Machine-learning estimates, not calculations

Task: estimate the surrogate r2SCAN+rVV10 result for a P-3m1 HfTe2(0001)/P6_3mc CdS(0001)B stack (remark: this method failed a lab check: work of separation).
Answer: work of separation 0.4 J/m²

Task: estimate the surrogate r2SCAN+rVV10 result for a R-3m CuAlO2(01-12)/F-43m GaP(110) stack.
Answer: work of separation 0.4 J/m²

Task: estimate the surrogate r2SCAN+rVV10 result for Fm-3m La(111) on C2/m AlNbO4(20-1) (remark: this method failed a lab check: work of separation).
Answer: work of separation 2.3 J/m²

Task: estimate the surrogate r2SCAN+rVV10 result for an I4_1/amd YPO4(100)/R-3m NaYS2(0001) stack.
Answer: work of separation 0.4 J/m²